Machine-learning estimates, not calculations

Interstitial F next to interstitial Si in diamond cubic Si (space group Fd-3m) was studied in ML-estimated HSE06, where its E_b (F_{i}^{+1} + Si_{i}^{0} -> (F_{i}–Si_{i})^{+1}, isolated defects minus complex) equals 1.98 eV.